Task: estimate the ML-r2SCAN+rVV10 result for Cd₂MgSr₃Rb₆Sb₆ (Pmc2₁).
Answer: effective hole mass 0.8 m0